Machine-learning estimates, not calculations

With estimated r²SCAN+rVV10, we obtain for P42/mnm NiF2(100) on R-3m RbNdO2(10-14) a work of separation W_sep of 0.69 J/m^2.

Calculations on P-421c Pd4S(110) with a Fd-3m ZrW2(110) overlayer with estimated r²SCAN+rVV10 yield a work of separation W_sep of 5.49 J/m^2.

With estimated r²SCAN+rVV10, we obtain for Pm-3m NbO(100) on Fm-3m ScS(100) a work of separation W_sep of 1.48 J/m^2.

Calculations on C2/c BiVO4(110) with a P63/mmc Be(0001) overlayer with estimated r²SCAN+rVV10 (remark: this method failed a lab check: work of separation) yield a work of separation W_sep of 0.96 J/m^2.

With estimated r²SCAN+rVV10, we obtain for P4/nmm BaHI(001) with a P63/mmc Tc(0001) overlayer (remark: this method failed a lab check: work of separation) a work of separation W_sep of 0.78 J/m^2.

With estimated r²SCAN+rVV10, we obtain for Pnnm RuSb2(110) with a P63/mmc LiO(10-12) overlayer a work of separation W_sep of 1.04 J/m^2.

Calculations on P63mc ZnO(0001)A with a Pm-3n V3Si(111) overlayer with estimated r²SCAN+rVV10 (remark: this method failed a lab check: work of separation) yield a work of separation W_sep of 3.96 J/m^2.

With estimated r²SCAN+rVV10, we obtain for Im-3m Fe(100) with a Pm-3n Nb3Pt(110) overlayer a work of separation W_sep of 4.96 J/m^2.